Surrogate-model predictions

The nearest-neighbour configuration of Se substituting for As and the Ga monovacancy in zinc-blende GaAs was studied in estimated HSE06, where its charge-conserving binding energy for Se_As(+1) + v_Ga(-1) → Se_As–v_Ga(0) equals 0.93 eV.
The C_La-Mn_i complex in hexagonal La2O3 was studied in ML-estimated HSE06, where its binding energy (positive if they attract) (C_La(-5) + Mn_i(0) → C_La–Mn_i(-5)) equals 2.13 eV.